Output of a DFT surrogate for real and hypothetical materials (not first-principles results):

We ran ML-r²SCAN+rVV10 on Ba1 Cl8 H1 Rb7 in R3c and found that its cohesive energy is 3.38 eV/atom.

We ran ML-DFT (r2SCAN) on Ca1 Y1 Zn2 in P4/mmm and found that its cohesive energy is 2.61 eV/atom.

We ran ML-r²SCAN+rVV10 on Cd2 Hg1 Se1 Te2 in Imm2 and found that its cohesive energy is 2.27 eV/atom.

When Hf5 Mn4 Se1 in P4/mmm is calculated with ML-DFT (r2SCAN), the cohesive energy is 5.02 eV/atom.